Approximate values: calculated results with some random noise added.

Approximate HSE06+SOC | the Al₀.₈₇₅Ga₀.₁₂₅As₀.₁₈₇₅Sb₀.₈₁₂₅/GaAsSb (Sb fraction 0.875) heterojunction, (110) orientation, at the in-plane lattice constant of GaSb | valence-band edge of Al₀.₈₇₅Ga₀.₁₂₅As₀.₁₈₇₅Sb₀.₈₁₂₅ above that of GaAs₀.₁₂₅Sb₀.₈₇₅ | about -0.4 eV
For the solute segregation energy ΔE_seg referenced to a bulk-like site in Si of P in place of Ge or Si at the interface of Ge on Si(001) (0.84×10¹⁴ per cm²), approximate r²SCAN yields 0.0 eV.
For diffusion of the In(Ti)-Va(Ti) complex in anatase TiO₂ (5- charge state) (remark: The guest and the vacancy have formal charges of one sign, so they may repel, and be kept together only by the definition), approximate r²SCAN gives the upper-bound estimate of the three-dimensional migration energy barrier as 2.8 eV.
The approximate HSE06 result for the trap level Et − Ev (3-/8-) of a complex of Hf-site Al and Hf-site Ti (AlHf–TiHf) in HfO₂ (Pca2₁, No. 29) (remark: Al_Hf–Ti_Hf(-8) may not be converged; some electrons of Al_Hf–Ti_Hf(-8) may be the host's own) is 5.85 eV.
The approximate r2SCAN+rVV10 with HSE06 band edges result for the valence-band edge of GeTe above that of Y₂O₃ of Fm-3m GeTe(110) on Ia-3 Y2O3(110) is about 3.1 eV.
With the approximate HSE06 functional, the pair binding energy (energy released on pairing) for neutral pair from neutral constituents for F on O's site next to Sc on Hf's site in HfZrO4 (Pc, an ordered alloy) works out to 5.36 eV.
Modelling orthorhombic CdP₂(110) deposited on tetragonal CuGaS₂(101) with approximate r2SCAN+rVV10 with HSE06 band edges, one finds that the conduction-band edge of CdP₂ above that of CuGaS₂ is 0.01 eV.
Applied to F-43m GaN(100) on Fm-3m NaI(100), approximate r2SCAN+rVV10 with HSE06 band edges gives the valence-band edge of GaN above that of NaI as about 0.25 eV.
For the segregation energy relative to the bulk for S for Ge in the film (site 2, with 3 Ti, 2 Ge and 1 Si as neighbours) at a contact of amorphous Ti0.50(Si,Ge)0.50 on Si0.5Ge0.5, sample 23, the approximate r2SCAN (VASP, relaxed) value is -2.4 eV.
If approximate r²SCAN is used for Bi substituting for Ge or Si at the Si₀.₇₅Ge₀.₂₅/Si(110) heterointerface (1.19×10¹⁴ cm⁻²) (remark: the alloy is an ordered stand-in), the resulting energy at the substitutional site in the third Si atomic layer relative to the main interface site is 0.01 eV.
Modelling Ge on Ga's site next to interstitial H in β-Ga2O3 (C2/m) with approximate r²SCAN, one finds that the metastable trap level Et − Ev (1+/0) is 2.07 eV.
For a complex of Si-site B and O-site F (BSi–FO) in sinoite (Si₂N₂O), the metastable trap depth Ec − Et (0/1-) expected from approximate HSE06 is 0.0 eV.
Here the pair binding energy (energy released on pairing) for neutral pair from neutral constituents for a complex of In-site Be and a P-on-In antisite defect (BeIn–PIn) in zinc-blende InP is given by approximate HSE06 as 1.75 eV.
If you need the trap level Et − Ev (5+/3+) for a complex of Zn-site Ag and O-site S (AgZn–SO) in wurtzite ZnO (remark: Ag_Zn–S_O(+5) can rearrange into a lower defect; Ag_Zn–S_O(+5) has rearranged away from the named sites; the host may rearrange around Ag_Zn–S_O(+5); Ag_Zn–S_O(+5) may not be converged), approximate PBE0 gives 1.10 eV.
The approximate PBE0 number for the trap level Et − Ev (4+/2+) of a complex of O-site C and Si-site C (CO–CSi) in α-quartz SiO₂ (P3₂21, No. 154) (remark: C_O–C_Si(+4) may not be converged; the host may rearrange around C_O–C_Si(+4)) is about 0.53 eV.
